# Neural-network predictions for possibly hypothetical materials (not calculations)

We ran ML-r2SCAN on an amorphous SiO2/HfO2 stack with an oxide layer whose cations are 75% scandium and 25% yttrium (remark: a learned potential made the glass; this method failed a lab check; the HfO2 is largely crystalline) and found that its threshold voltage shift is -0.19 V. We ran ML-r2SCAN on an amorphous SiO2/HfO2 stack with an oxide layer whose cations are 75% tin and 25% dysprosium (remark: a learned potential made the glass; this method failed a lab check; the HfO2 is largely crystalline) and found that its threshold voltage shift is -0.10 V. We ran ML-r2SCAN on an amorphous SiO2/HfO2 stack with an oxide layer whose cations are 75% polonium and 25% yttrium (remark: a learned potential made the glass; this method failed a lab check; the HfO2 is largely crystalline) and found that its threshold voltage shift is -0.78 V. When an amorphous SiO2/HfO2 stack with an oxide layer whose cations are 75% cesium and 25% dysprosium is calculated with ML-r2SCAN (remark: a learned potential made the glass; this method failed a lab check; the HfO2 is largely crystalline), the threshold voltage shift is -1.77 V.